intermetallic Ca5ZnGa4 [P4/mmm, no. 123]
functional: ML-DFT-r2SCAN
bulk modulus K: 41 GPa

LiMnGaF6 [P321]
functional: ML-r²SCAN+U
bulk modulus K: 79 GPa